Estimates, from a fitted model

# ML-estimated bulk modulus B [GPa]; ML-estimated volume per atom [Å^3]; ML-estimated Debye temperature [K]; ML-estimated highest zone-center phonon frequency [cm⁻¹]
S4 Te2 Yb1 is 28.5 25.6 176 389
C1 Ge2 is 138 14.89 554 704
Cr2 Fe2 N1 Nb1 O6 is 175 10.32 527 772
HoFeTi2O7 (P21/m) is 185 11.21 534 797
Bi2 K1 La1 Te5 is 28.7 35.7 162 146
Al3.75Ga0.25SbP3 is 79 22.3 422 445
Rh2 Ti1 is 219 14.38 362 273
Gd$_{0.9}$Er$_{0.1}$Pd$_3$B$_{0.35}$ is 148 16.19 258 361
OsSb$_{1.9}$F$_{0.1}$ is 131 21.0 293 262
Nb3.49Ge0.51 is 179 17.67 316 249
Ru4 Sn6 Tb1 is 128 20.1 285 272
Mn2 Pt1 is 128 14.53 332 246
Ho3 O9 Rb1 Ti2 is 138 13.30 440 803
Ho1 P1 Rh1 is 144 17.14 275 340
As1 Sr1 is 45.8 30.7 252 226
Si0.95Al0.05O1.972H0.016 is 66 13.16 621 1233
Mg1 Te3 V1 is 38.4 26.1 180 287
AlOF is 156 9.65 828 787
Cs$_{0.85}$Rb$_{0.15}$Li$_2$O$_3$H$_3$ (P2$_1$/m) is 22.5 11.71 303 2890
Ca1 F7 Mn2 Na1 is 69 13.37 405 510
Co4V2O9 is 133 10.97 477 853
Cu3 Sc1 is 109 14.01 333 247
Ta0.5Nb1.5SnC is 185 15.44 336 617
Dy2 S5 Se2 Si1 Sn1 is 43.4 23.8 236 535